Properties predicted by machine learning for materials that may not exist:

crystal	symmetry	system	theory	ionization potential [eV]
Ni6Lu2O9	P-31m	(0001) surface	ML-r²SCAN	4.72
LiN2V	I-42d, No. 122	(100)-oriented surface	ML-r²SCAN	4.42
Cd4Mg4O5Se3	P-4m2, No. 115	(118)-oriented surface	ML-r²SCAN	5.48
Be26CoO27	F-43m, No. 216	(110)-oriented surface	ML-r²SCAN	5.39
Bi3Cs2LiO12Ti3	P2/c, No. 13	(11-1)-oriented surface	ML-r²SCAN	5.19
AlO2Rb	Fd-3m, No. 227	(111)-oriented surface	ML-r²SCAN	3.32
CK2N2	C2/m, No. 12	(001)-oriented surface	ML-r²SCAN	2.71
WOI2Br	P42/mnm	(110) surface	ML-r²SCAN	5.95